Approximate values from a learned model for real and hypothetical materials (not first-principles results)

ML-r²SCAN+rVV10 gives P212121 Rb2S5(001) on Pm-3m MgAg(100) (remark: this method failed a lab check) a work of interfacial separation of 1.84 J/m².
ML-r²SCAN+rVV10 predicts that cubic TaN (100) with a CaMoO4 (101) overlayer (remark: this method failed a lab check) has a work of interfacial separation of 1.20 J/m².
ML-r²SCAN+rVV10 gives SrCN2 (11-20) with a Li (110) overlayer (remark: this method failed a lab check) a work of interfacial separation of 0.69 J/m².
ML-r²SCAN+rVV10 predicts that SrS (100) with a Mg3P2 (100) overlayer, coincidence cell 2 (remark: this method failed a lab check) has a work of interfacial separation of 0.64 J/m².
ML-r²SCAN+rVV10 predicts that PdAs2 (100) with an YZn (100) overlayer, coincidence cell 2 (remark: this method failed a lab check) has a work of interfacial separation of 3.04 J/m².
ML-r²SCAN+rVV10 predicts that Ti3AlC2 (0001) with a Si2N2O (110) overlayer (remark: this method failed a lab check) has a work of interfacial separation of 3.50 J/m².
ML-r²SCAN+rVV10 predicts that ScAl3N4 (010) [wurtzite (11-20)] with a Pd13Te3 (100) overlayer (remark: this method failed a lab check) has a work of interfacial separation of 1.82 J/m².
ML-r²SCAN+rVV10 predicts that hexagonal MoTe2 (0001) with a KNdS2 (0001) overlayer (remark: this method failed a lab check) has a work of interfacial separation of 0.20 J/m².
ML-r²SCAN+rVV10 gives hexagonal MoTe2 (0001) with a Nb5Si3 (100) overlayer, coincidence cell 2 (remark: this method failed a lab check) a work of interfacial separation of 1.34 J/m².
ML-r²SCAN+rVV10 gives Pca21 HfO2(100) on C2/m MnPS3(001) (remark: this method failed a lab check) a work of interfacial separation of 0.34 J/m².
ML-r²SCAN+rVV10 predicts that Mo2N (001) with a Ba2PbO4 (001) overlayer (remark: this method failed a lab check) has a work of interfacial separation of 2.28 J/m².
ML-r²SCAN+rVV10 predicts that LiH (100) with a Cu3Al (100) overlayer (remark: this method failed a lab check) has a work of interfacial separation of 0.83 J/m².
ML-r²SCAN+rVV10 gives MnO (100) with a TiN (100) overlayer (remark: this method failed a lab check) a work of interfacial separation of 2.30 J/m².
ML-r²SCAN+rVV10 gives TlCl (100) with a fcc Co (100) overlayer (remark: this method failed a lab check) a work of interfacial separation of 0.57 J/m².
ML-r²SCAN+rVV10 predicts that Si (100) with a BaMg2P2 (10-11) overlayer, coincidence cell 3 (remark: this method failed a lab check) has a work of interfacial separation of 1.10 J/m².
ML-r²SCAN+rVV10 gives Fm-3m Pt(111) on P-3m1 CaO2H2(0001) (remark: this method failed a lab check) a work of interfacial separation of 0.53 J/m².
ML-r²SCAN+rVV10 predicts that I4/mmm La2O2Te(101) on Fm-3m PrH2(111) (remark: this method failed a lab check) has a work of interfacial separation of 0.76 J/m².
ML-r²SCAN+rVV10 gives PbBrF (001) with a BiInO3 (110) overlayer (remark: this method failed a lab check) a work of interfacial separation of 0.35 J/m².
ML-r²SCAN+rVV10 predicts that WSi2 (001) with a PdSe2 (001) overlayer (remark: this method failed a lab check) has a work of interfacial separation of 1.35 J/m².
ML-r²SCAN+rVV10 predicts that Fd-3m ZnGa2O4(100) on P-3m1 AgScSe2(10-12) (remark: this method failed a lab check) has a work of interfacial separation of 1.61 J/m².
ML-r²SCAN+rVV10 predicts that ScRh3 (100) with a LaYO3 (001) overlayer (remark: this method failed a lab check) has a work of interfacial separation of 2.53 J/m².
ML-r²SCAN+rVV10 predicts that Ni3N (0001) with a SrCaSn (001) overlayer (remark: this method failed a lab check) has a work of interfacial separation of 2.37 J/m².
ML-r²SCAN+rVV10 gives V3Sb (110) with an AuSn (10-11) overlayer (remark: this method failed a lab check) a work of interfacial separation of 3.92 J/m².
ML-r²SCAN+rVV10 gives cubic ZnS (111)A with a RbErO2 (0001) overlayer, coincidence cell 2 (remark: this method failed a lab check) a work of interfacial separation of 0.21 J/m².
ML-r²SCAN+rVV10 predicts that CdCN2 (11-20) with a LaCu2 (0001) overlayer (remark: this method failed a lab check) has a work of interfacial separation of 1.69 J/m².
ML-r²SCAN+rVV10 predicts that GaF3 (11-20) with a Co2MnGa (100) overlayer, coincidence cell 2 (remark: this method failed a lab check) has a work of interfacial separation of 1.39 J/m².
ML-r²SCAN+rVV10 predicts that Ti2GaC (0001) with a TaP (001) overlayer (remark: this method failed a lab check) has a work of interfacial separation of 5.21 J/m².
ML-r²SCAN+rVV10 predicts that Na3Sb (10-11) with a Fe3O4 (100) overlayer (remark: this method failed a lab check) has a work of interfacial separation of 1.19 J/m².
ML-r²SCAN+rVV10 predicts that MnSb (10-10) with a Nb3Si2 (100) overlayer (remark: this method failed a lab check) has a work of interfacial separation of 2.37 J/m².
ML-r²SCAN+rVV10 predicts that HfSiO4 (100) with a Sr3GeO (100) overlayer (remark: this method failed a lab check) has a work of interfacial separation of 0.90 J/m².
ML-r²SCAN+rVV10 predicts that Sr2NI (0001) with a cubic ZnS (110) overlayer (remark: this method failed a lab check) has a work of interfacial separation of 0.22 J/m².
ML-r²SCAN+rVV10 gives Ba2ZrO4 (110) with a LaGa2 (0001) overlayer (remark: this method failed a lab check) a work of interfacial separation of 1.46 J/m².